Values estimated by a neural network for known or invented materials.

[ML-r2SCAN+rVV10] Na(110)/GaN(10−10) interface (remark: this method failed a lab check): work of separation = 1.1 J/m²
[ML-r²SCAN] ErYS3 (erbium yttrium sulfide) [No. 62], (121) surface plane: surface energy = 0.8 J/m2
[ML-r²SCAN] intermetallic HfPd2Al5 [No. 139], (103) surface plane: surface energy = 1.7 J/m2
[ML-r2SCAN+rVV10 with HSE06 band edges] Ir(111)/CaTiO3(001) interface: electron barrier = 0.6 eV
[ML-HSE06] Ba8GaIr7F40 [P-1]: predicted band gap = 3.2 eV
[ML-HSE06] SnCdAg2Se2S2 [No. 5], substitutional Cu on the Cd site (remark: further charges may be stable): transition level above valence band (0/-1) = 0.3 eV
[an ML model of the study of adsorption in HSE06+D4 (starting from r2SCAN's structures)] NbAu3Al2 [P-3m1], (01-12) surface: adsorption energy of H by HSE06+D4 = -0.6 eV
[ML-r²SCAN] Mo8Sr15NaSb8O48 [No. 1], neutral O-site vacancy, under oxygen-rich conditions: formation energy = 3.6 eV
[ML-r2SCAN+rVV10 with HSE06 band edges] Cr(110) on SrO(110) (rock salt structure): electron barrier = 0.9 eV
[ML-r2SCAN with HSE06 band edges] ScRh3/AlGaN2(10-10) Schottky junction (remark: this method failed a lab check): electron barrier = 2.0 eV
[ML-r2SCAN with hybrid band edges] Hf0.9P0.1O2.05/4H-SiC interface (remark: a learned potential made the glass; this method failed a lab check): electron barrier = 1.2 eV
[ML-r²SCAN] CoScO2 (cobalt scandium oxide) [No. 115]: formation energy = -2.4 eV/atom
[ML-r2SCAN+rVV10, without spin-orbit coupling, over all directions] ScAlTiO5 [Cm]: electron effective mass = 3 m_e
[ML-HSE06] C6H9O9P3 [P-1], Cl on O's site (remark: further charges may be stable): transition level above valence band (0/-1) = 4.2 eV
[ML-r2SCAN+rVV10] intermetallic Sr2ScIn3 [No. 8]: bulk modulus = 41 GPa
[ML-r²SCAN] YAu on β-Ga2O3(-201): interface energy = -4.4 J/m²